Estimated by a model fitted to DFT

Cd(0001) on a Li2CO3(001) (zabuyelite structure) substrate; estimated r²SCAN+rVV10 (remark: this method failed a lab check: a work of adhesion's change between two substrates); interfacial work of separation: 0.37 J m-2